Estimates only: a machine-learned model predicted what each named method would give, and no value below is a calculation or measurement. Some random noise has been added.

The ML-r²SCAN number for the segregation energy of the titanium interstitial located at the Ge(110)/EuSi2 (ThSi2 type) boundary (remark: an idealized interface) is about -3.2 eV.
When an interface holding sulfur at a dose of 8.1e14 cm^-2 between Ta(110) and YOF(0001) (rhombohedral oxyfluoride type) (remark: not checked against measurements) is treated with ML-r²SCAN, the relaxed work of separation is 0.2 J/m2.
In the case of Nb(110) on LiYF4(101) (scheelite type) with magnesium at an areal density of 13.1 nm^-2 trapped beneath the film (remark: not checked against measurements), the relaxed separation energy per unit area from ML-r²SCAN is 0.7 J/m2.
Using ML-r²SCAN, we find that the solute segregation energy (energy with the dopant at its preferred interface site less that with it in the semiconductor) for Zn (hcp) on Si(111) with a single sodium interstitial at the interface (remark: an idealized interface) is -1.4 eV.
In the ML-HSE description of a vacancy with one Al and two Zn on neighbouring lattice sites in diamond-cubic germanium (Fd-3m), the total binding energy (energy released on assembling the neutral cluster from isolated neutral defects) is 2.48 eV.
Within ML-HSE, the binding energy (positive if they attract) (between neutral defects) for a Li–Al defect pair (LiSi–AlSi) in Si comes to 1.2 eV.
Modelling the silver interstitial at the Ge(111) face beneath a layer of Y (remark: an idealized interface) with ML-r²SCAN, one finds that the energy of segregation (dopant at the optimal interface site minus dopant in the semiconductor) is -2.9 eV.
Using ML-HSE, we find that the binding energy Eb for neutral pair from neutral constituents (energy released on pairing) for Mg on the W site paired with the Ag interstitial in tungstenite (WS2) (P63/mmc) is 1.8 eV.
The short answer is that the ML-r²SCAN interfacial work of separation for the Ir(111)/OsB2(210) (ruthenium diboride type) boundary decorated with oxygen at a dose of 1.3e15 cm^-2 (remark: not checked against measurements) is about 0.4 J/m2.
Based on ML-r²SCAN, the relaxed work of adhesion for Bi(0001) in contact with Ti2N(101) (anti-rutile type) across an interface containing hydrogen at a dose of 2.6e14 cm^-2 (remark: not checked against measurements) is estimated at 1.1 J/m2.
